Approximate values from a learned model (not calculations):

ML-r2SCAN+rVV10 predicts that CsMgPS4·6H2O (space group P63mc, #186) has an effective mass of electrons of 0.66 mₑ.
ML-r2SCAN+rVV10 gives C10H18CaCl2N2O4 (space group P21/c) an effective mass of electrons of 6.8 mₑ.
ML-DFT-r2SCAN gives Na4ZnWSe6 (space group C2, #5) an effective mass of electrons of 1.27 mₑ.
ML-r2SCAN+rVV10 gives C8H6IN3O2 (space group P-1, #2) an effective mass of electrons of 6.0 mₑ.
ML-DFT-r2SCAN gives CoPtO3 (space group R-3, #148) an effective mass of electrons of 2.64 mₑ.
ML-DFT-r2SCAN predicts that PtCdO3 (space group R3, #146) has an effective mass of electrons of 1.39 mₑ.
ML-DFT-r2SCAN predicts that BiSbO2S (space group P21, #4) has an effective mass of electrons of 0.54 mₑ.
ML-DFT-r2SCAN gives C16H20Mo6N6NiO22 (space group P-1, #2) an effective mass of electrons of 6.2 mₑ.
ML-r2SCAN+rVV10 gives Li2PtCl3F (space group P21, #4) an effective mass of electrons of 1.24 mₑ.
ML-DFT-r2SCAN gives Sn15GeH64 (space group P1, #1) an effective mass of electrons of 1.37 mₑ.
ML-r2SCAN+rVV10 predicts that RbScP2Se6 (space group C2, #5) has an effective mass of electrons of 1.51 mₑ.
ML-r2SCAN+rVV10 predicts that RbK3Ag2Sb2 (space group Pm, #6) has an effective mass of electrons of 0.41 mₑ.
ML-DFT-r2SCAN gives Cs4RbLiAl2F12 (space group R-3m, #166) an effective mass of electrons of 0.47 mₑ.
ML-DFT-r2SCAN predicts that Y2Nb3PI8Br3 (space group P-1) has an effective mass of electrons of 4.8 mₑ.
ML-DFT-r2SCAN gives RbLi2PS4 (space group I-42m, #121) an effective mass of electrons of 0.64 mₑ.
ML-HSE06 with spin-orbit coupling where it matters, over all directions predicts that LiNp2Sc2Cd2O14 (space group P21/c, #14) has an effective mass of electrons of 16.0 mₑ.
ML-r2SCAN+rVV10 gives Ba3NbAs3O (space group Pnma, #62) an effective mass of electrons of 0.98 mₑ.
ML-r2SCAN+rVV10 gives Cs3K3Ac2Y4Te12 (space group Pm, #6) an effective mass of electrons of 0.57 mₑ.
ML-DFT-r2SCAN gives Li4InO6 (space group C2, #5) an effective mass of electrons of 2.64 mₑ.
ML-r2SCAN+U gives LaCr2PaO8 (space group I-4m2, #119) an effective mass of electrons of 4.8 mₑ.
ML-r2SCAN+rVV10 predicts that C26H28CoF4O12 (space group P-1, #2) has an effective mass of electrons of 13.3 mₑ.
ML-r2SCAN+rVV10 predicts that Na2SeI6 (space group I41/a, #88) has an effective mass of electrons of 0.65 mₑ.
ML-r2SCAN+rVV10 predicts that C26H38Sb2N4 (space group P-1, #2) has an effective mass of electrons of 4.2 mₑ.
ML-r2SCAN+U gives LiNi2O(PO4) (space group Cc, #9) an effective mass of electrons of 12.4 mₑ.